Within ML-DFT-r2SCAN, Sc2RuPt3Si4 in P-4m2 is found to have a g(EF) of 0.344 per eV per atom.
Within ML-DFT-r2SCAN, TiVAuZn in P4mm is found to have a g(EF) of 0.578 per eV per atom.
InBiTe4 in Amm2 was studied in ML-DFT-r2SCAN, where its g(EF) equals 0.178 per eV per atom.
Within ML-DFT-r2SCAN, O3Rh2Ge2Si4 in Immm is found to have a g(EF) of 0.182 per eV per atom.
BaDyAu4Al2 in R-3m was studied in ML-DFT-r2SCAN, where its g(EF) equals 0.454 per eV per atom.
Mg2VNi6Ge2B2 in I4/mmm was studied in ML-DFT-r2SCAN, where its g(EF) equals 0.501 per eV per atom.
Within ML-DFT-r2SCAN, Pd12Cu3Sr in P4/mmm is found to have a g(EF) of 1.03 per eV per atom.
Within ML-DFT-r2SCAN, Ti2VNiN in P4/mmm is found to have a g(EF) of 0.503 per eV per atom.
Ca3Ga10Cu2SbPd3 in P2 was studied in ML-DFT-r2SCAN, where its g(EF) equals 0.327 per eV per atom.
Ti4NiInN2 in P-6m2 was studied in ML-DFT-r2SCAN, where its g(EF) equals 0.548 per eV per atom.
Zr6CuAs2 in P-62m was studied in ML-DFT-r2SCAN, where its g(EF) equals 0.80 per eV per atom.
V2WZn6 in C222 was studied in ML-DFT-r2SCAN, where its g(EF) equals 0.413 per eV per atom.
Within ML-DFT-r2SCAN, Mg2Pd5Te in Pbam is found to have a g(EF) of 0.416 per eV per atom.
Ac4AgTe3 in I4/mmm was studied in ML-r2SCAN+rVV10, where its g(EF) equals 0.75 per eV per atom.
RbBaBi6 in Fm-3m was studied in ML-r2SCAN+rVV10, where its g(EF) equals 0.504 per eV per atom.
Ba2RhAg in Pmmn was studied in ML-r2SCAN+rVV10, where its g(EF) equals 0.227 per eV per atom.